# Values estimated by a neural network for possibly hypothetical materials (not simulated directly)

Calculations on the (130) surface of TaSbO4 (C2/c) with ML-DFT-r2SCAN yield an ionization energy of 6.5 eV.

With ML-HSE06 with spin–orbit coupling, we obtain for InAs0.875P0.125/GaAs0.125Sb0.875 on InP(110) (remark: this method failed a lab check) an electron barrier from the first layer into the second of 0.7 eV.

Calculations on the (001) surface of CeIrRh (P212121) with ML-DFT-r2SCAN yield a surface energy of 1.6 J/m².

With ML-DFT-HSE06, we obtain for C2H3ClAgN (P422) an electronic permittivity of 3.1.

With ML-r2SCAN with HSE06 band edges, we obtain for a Ru contact on O-terminated diamond(110) (remark: this method failed a lab check) an electron barrier of 3.5 eV.

Calculations on Hf0.48Si0.33Al0.19O1.905 glass with ML-r2SCAN with HSE06's shift (remark: a learned potential made the glass; this method failed a lab check) yield a predicted Tauc gap of 5.9 eV.

With ML-DFT-HSE06, we obtain for the (110) surface of Ga2CS (I-42d) (from the bulk band edges) an ionization energy of 6.0 eV.

With ML-r2SCAN+rVV10, we obtain for La0.42Ti0.39Hf0.19O1.79 glass (remark: a learned potential made the glass) a formation energy of -3.6 eV/atom.